compound	symmetry	theory	rigidity modulus [GPa]
Ge$_{4}$Hf$_{3}$O$_{30}$Pb$_{2}$Pd$_{6}$	Cm, monoclinic	ML-r2SCAN	76
Li$_{2}$FeCrO$_{4}$ (lithium iron chromium oxide)	P6$_{3}$22, hexagonal	ML-r²SCAN+U	89
Ta4CrIr3	Cm	ML-r2SCAN	102
Br$_{8}$ClIn$_{2}$PrTh	C2/c, monoclinic	ML-r²SCAN+rVV10	7.2
Zn$_{4}$GaAl$_{5}$S$_{12}$ (zinc gallium aluminum sulfide)	P2$_{1}$/m, monoclinic	ML-r2SCAN	26.6
LiPO2(OH)2	C2/c	ML-r²SCAN+rVV10	22.7
AgAlGeS$_{4}$	I$\bar{4}$, tetragonal	ML-r²SCAN+rVV10	19.1
Nd$_{8}$Cr$_{7}$FeO$_{24}$ (neodymium chromium iron oxide)	P$\bar{1}$, triclinic	ML-r²SCAN+U	92
Ge$_{3}$La$_{6}$Se$_{2}$Te	C2/m, monoclinic	ML-r²SCAN+rVV10	35.6
LaHfGeBr9	R-3c	ML-r2SCAN	5.7
Eu$_{3}$Pd$_{4}$Ge$_{4}$ (europium palladium germanide)	C2/m, monoclinic	ML-r2SCAN	32.6
ScNb$_{6}$CoP$_{3}$ (scandium niobium cobalt phosphide)	P2$_{1}$2$_{1}$2, orthorhombic	ML-r2SCAN	97
HfW$_{2}$N$_{4}$ (hafnium tungsten nitride)	Pnnm, orthorhombic	ML-r2SCAN	177
H$_{2}$K$_{2}$S	P$\bar{3}$m1, trigonal	ML-r²SCAN+rVV10	11.0
Cs$_{6}$F$_{3}$Mn$_{2}$O$_{5}$	Cc, monoclinic	ML-r²SCAN+U	10.7
LaYAu$_{4}$Si$_{4}$ (lanthanum yttrium gold silicide)	P4/mmm, tetragonal	ML-r2SCAN	46.3
Pd-Cu compound Pd$_{2}$Cu$_{3}$	C2/m, monoclinic	ML-r2SCAN	52
FeNb$_{3}$NiPt$_{9}$Si$_{12}$Y$_{6}$	P$\bar{4}$m2, tetragonal	ML-r2SCAN	71
TlFePa$_{2}$O$_{8}$ (thallium iron protactinium oxide)	I4/mmm, tetragonal	ML-r²SCAN+U+rVV10	70
Na3SbTe3	P213	ML-r²SCAN+rVV10	9.7
Sr-Ir-Al compound SrIr$_{2}$Al$_{10}$	Cmcm, orthorhombic	ML-r2SCAN	81
Ca$_{2}$Nb$_{3}$Si$_{8}$V$_{3}$Y$_{2}$	C2, monoclinic	ML-r²SCAN+rVV10	82
Bi$_{2}$ClHoS$_{4}$	P4/mmm, tetragonal	ML-r2SCAN	25.8
SSe$_{2}$	C2, monoclinic	ML-r2SCAN	7.7